A fitted model's guesses for known or invented materials (not simulated directly).

With ML-r²SCAN with HSE06 band edges, we obtain for V3Rh deposited on AlGaAs2(110) (remark: this method failed a lab check) an electron barrier of 0.8 eV.
With ML-r²SCAN with HSE06 band edges, we obtain for TiCu2Al deposited on AlN(000-1) (remark: this method failed a lab check) an electron barrier of 2.3 eV.
Calculations on YGa6 deposited on Si(111), with Ge segregation with ML-r²SCAN with HSE06 band edges (remark: this method failed a lab check) yield an electron barrier of 0.4 eV.
Calculations on NiP on AlGaN2(0001) with ML-r²SCAN with HSE06 band edges (remark: this method failed a lab check) yield an electron barrier of 1.8 eV.